Estimated by a model fitted to DFT

cubic LuS(100) deposited on hexagonal HfB2(11-20) / ML-estimated r2SCAN+rVV10 / work of separation 2.58 J/m²
fcc Cu(110) deposited on stannite Ag2ZnSnS4(001) / ML-estimated r2SCAN+rVV10 (remark: this method failed a lab check: work of separation) / work of separation 1.41 J/m²
Fm-3m TiN(100) on C2/m HgCdO2(11-1) / ML-estimated r2SCAN+rVV10 (remark: this method failed a lab check: work of separation) / work of separation 1.94 J/m²
cubic HfRu(100) deposited on cubic BaSnO3(100) / ML-estimated r2SCAN+rVV10 (remark: this method failed a lab check: work of separation) / work of separation 3.85 J/m²
cubic ErSb(100) deposited on cubic Ir(111) / ML-estimated r2SCAN+rVV10 / work of separation 2.86 J/m²
α-Pt2Si(112) deposited on orthorhombic Bi2S3(100) / ML-estimated r2SCAN+rVV10 (remark: this method failed a lab check: work of separation) / work of separation 0.9 J/m²
fluorite-type PrH2(111) deposited on monoclinic TaSb2(20-1) / ML-estimated r2SCAN+rVV10 / work of separation 1.59 J/m²
I4/mmm PbF4(001) on Ia-3 Sc2O3(100) / ML-estimated r2SCAN+rVV10 / work of separation 1.62 J/m²
hexagonal PdTe(10-10) deposited on cubic MgAl2O4(110) / ML-estimated r2SCAN+rVV10 (remark: this method failed a lab check: work of separation) / work of separation 0.65 J/m²
hexagonal SrAg5(0001) deposited on hexagonal NbN(10-10) / ML-estimated r2SCAN+rVV10 / work of separation 1.91 J/m²
tetragonal LaOCl(001) deposited on orthorhombic PbBi2S4(001) / ML-estimated r2SCAN+rVV10 / work of separation 0.31 J/m²
cubic ScAl3(111) deposited on orthorhombic InVO4(010) / ML-estimated r2SCAN+rVV10 (remark: this method failed a lab check: work of separation) / work of separation 2.11 J/m²
trigonal Nd2O2Se(0001) deposited on hexagonal K3Sb(10-10) / ML-estimated r2SCAN+rVV10 / work of separation 0.35 J/m²
hexagonal NiSb(10-11) deposited on tetragonal Zr3Te(101) / ML-estimated r2SCAN+rVV10 / work of separation 3.02 J/m²
P6/mmm VB2(10-11) on P4/mmm FePt(101) / ML-estimated r2SCAN+rVV10 / work of separation 3.49 J/m²
rhombohedral NaScO2(0001) deposited on rhombohedral SrCN2(11-20) / ML-estimated r2SCAN+rVV10 / work of separation 0.85 J/m²